Note: every value here is a machine-learned estimate of the named method's result; none was calculated or measured. Some random noise has been added.

For the neutral-pair binding energy for a complex of Nb occupying one Ge site and a single Au interstitial at nearest-neighbour separation in SiGe, the estimated HSE06 value is about 3.2 eV.
Q: What is the estimated r2SCAN segregation energy (energy change on moving the dopant from inside the semiconductor to its most stable interface site) for ScGe on Si(110) with an interstitial vanadium atom at the interface (remark: an idealized interface)? A: -2.6 eV.
The value we adopt for the estimated r2SCAN segregation energy (negative when the best interface site is more stable than a site inside the semiconductor) of an interstitial Ag atom at the interface of Pd on Si(110) (remark: an idealized interface) is -2.5 eV.
For Ba occupying one Si site next to substitutional S on the Si site in SiGe, ordered as zinc blende (the real alloy is random), we find the estimated HSE06 pair dissociation energy (energy needed to split the neutral pair into isolated neutral defects) to be about 1.8 eV.
When Ag(001) bonded to Ga2O3(100) (β-gallia structure) with an amount of Cl equivalent to 1/4 ML in between (remark: this method failed a lab check: a work of adhesion's change between two substrates) is treated with estimated r2SCAN+rVV10, the work of separation (relaxed separated slabs minus the joined interface, per unit area, with the impurity on its preferred side) is 0.4 J/m².
When C substituting for Si sitting between the Mn5Ge3 (Mn5Si3 type) film and the SiGe(110) surface (remark: an idealized interface) is treated with estimated r2SCAN, the dopant segregation energy (positive if the dopant prefers the semiconductor interior to every interface site) is -1.6 eV.
